Approximate values from a learned model (not calculations)

Crystal, Space group, System, Functional, Remark, (+/0) CTL above the VBM [eV]
MgAs2, No. 98, vanadium atom occupying an arsenic lattice site, ML-DD-RSH-CAM, further charges may be stable, 0.45
In5Ga3SbSe2Br4N7, No. 31, V_Sb defect, ML-DFT-HSE06, further charges may be stable, 1.34
LaLu7O12, C2/c, interstitial La, ML-r2SCAN with HSE06 band edges, further charges may be stable, 4.79
SnSe2, No. 164, Sb_Sn defect, ML-DFT-HSE06, further charges may be stable, 0.83